Output of a DFT surrogate for real and hypothetical materials.

AlGaAs2(110)–PdZn interface by ML-r2SCAN with HSE06 band edges (remark: this method failed a lab check) → n-SBH 0.9 eV
magnesium diselenite (110) [Pbcn], from the bulk band edges by ML-HSE06 → ionization potential (IP) 7.3 eV
single-layer α-In2Se3 (tetrahedral In down) supported on IrTe2 by ML-r2SCAN+rVV10 with HSE06 band edges (remark: this method failed a lab check) → n-SBH 1.0 eV
GeHf3O8 [I-42m], Ga substitutional on Hf by ML-HSE06 (remark: further charges may be stable) → transition level ε(−1/0) measured from the VBM 0.7 eV
AlAu4Cu5 [P-1] by ML-r²SCAN → predicted VBM–CBM gap 0.0 eV
K2RaCr2O8 [R-3m] by ML-r²SCAN (remark: without LO-TO splitting) → top zone-centre optical mode 953 cm⁻¹
C10H18Cu3N4O16P4 [P-1] by ML-r2SCAN+rVV10 → G-modulus 16 GPa
Cu(001) on AlF3(10−10) (rhombohedral trifluoride structure) by ML-r2SCAN+rVV10 with HSE06 band edges → n-SBH 2.3 eV
Co2MnSb [P4/mmm] by ML-r²SCAN → ωp 4.6 eV
HfMo2 on GaN(0001) by ML-r2SCAN with HSE06 band edges (remark: this method failed a lab check) → n-SBH 0.8 eV
BaPtSb2 (100) [C2/m] by ML-r²SCAN → work function Φ 3.8 eV
Al4Ba2GaPt3 [P-4m2] by ML-r²SCAN → ωp 4.2 eV
amorphous niobium hafnium tantalum oxide (Hf/(Nb+Hf+Ta) = 0.33, Ta/(Nb+Hf+Ta) = 0.08) by ML-r2SCAN+rVV10 (remark: a learned potential made the glass) → density 5.9 g/cm^3
Ca2CuH6O6 [P2_1/c] by ML-r2SCAN and HSE06 → electronic contribution to the dielectric constant 2.9
AlIn/a-HfSiO4 interface by ML-r²SCAN (remark: a learned potential made the glass; this method failed a lab check) → metal gate effective work function 4.1 eV
CoCuS4Zn2 (110) [I-42m] by ML-r²SCAN → γ_surf 0.6 J m-2
tetragonal BaHfN2(001)/hexagonal MoTe2(0001) heterojunction by ML-r2SCAN+rVV10 with HSE06 band edges → valence-band edge of BaHfN2 above that of MoTe2 0.6 eV
rhombohedral MoS2(0001)/tetragonal Si3Ge(110) [diamond structure (100)] heterojunction by ML-r2SCAN+rVV10 with HSE06 band edges → valence-band edge of MoS2 above that of Si3Ge -0.4 eV
Ca4OPSb [I4mm] by ML-r²SCAN → bulk modulus K 55 GPa
AuGa [P6_3/mmc] by ML-PBEsol+SOC → bulk resistivity at room temperature 12 μΩ cm
amorphous Ge35Si19Se34S12 by ML-r2SCAN+D3 (remark: a learned potential made the glass) → ΔEf -0.2 eV atom⁻¹
B5Ge [P6/mmm] by ML-r2SCAN+rVV10 → G-modulus 128 GPa
Ce7GdTe8 [Pn-3m] by ML-r2SCAN+rVV10 → formation energy from the elements -1.7 eV atom⁻¹
amorphous Si47Al36Sr17 oxide by ML-r²SCAN (remark: a learned potential made the glass) → predicted Eg including tail states 4.4 eV
Br4NaRbZn [P1] by ML-HSE06 → predicted VBM–CBM gap 4.9 eV
Ag8Al [P-31m] by ML-r²SCAN (remark: without LO-TO splitting) → top zone-centre optical mode 219 cm⁻¹
amorphous As-Te-Ge-Si (37 at.% Te, 10 at.% Ge and 6 at.% Si, balance As) by ML-HSE06 (remark: a learned potential made the glass) → predicted Eg excluding tail states 1.5 eV
CuAl2-structured Ta2Si(101)/RuAl(110) interface by ML-r2SCAN+rVV10 (remark: this method failed a lab check) → ideal work of separation 4.5 J m-2
BaGeSn [C2/m] by ML-r²SCAN → ωp 1.5 eV
hexaborane [Cmc2_1] by ML-r2SCAN+rVV10 → formation energy from the elements -0.1 eV atom⁻¹
InGaAs2(110)–CoAl interface by ML-r²SCAN → interfacial energy 1.4 J m-2
BP(001)–ZrZn interface by ML-r²SCAN → interfacial energy 0.6 J m-2